Within ML-r2SCAN+rVV10, orthorhombic tetrafluorophosphorane (PHF4) in Cmcm is found to have a bulk modulus of 13.6 GPa.
non-crystalline Zr0.78Ba0.22O1.78 was studied in ML-r2SCAN+rVV10 (remark: a learned potential made the glass), where its formation energy equals -3.60 eV per atom.
non-crystalline Ga27Si17Te56 was studied in an ML model of a learned potential, where its ρ_mass equals 4.63 g/cm3.
Within an ML model of a dielectric-dependent hybrid+SOC, K0.5Ag0.5NbO3/CaZr0.5Ge0.5O3 on BaTiO3(001) (remark: this method failed a lab check) is found to have a conduction band step from K0.5Ag0.5NbO3 to CaZr0.5Ge0.5O3 of 2.84 eV.